Task: estimate the ML-HSE06 with spin–orbit coupling result for an Al$_x$Ga$_{1-x}$P (x = 0.3125)/aluminum phosphide heterostructure (substrate: GaAs(001)) (remark: this method failed a lab check).
Answer: conduction-band edge of AlP above that of Al$_{0.3125}$Ga$_{0.6875}$P -0.28 eV